Output of a DFT surrogate (not first-principles results).

Q: What does ML-r2SCAN+rVV10 give for non-crystalline Na2O (remark: a learned potential made the glass)?
A: The E_form is -1.43 eV atom⁻¹.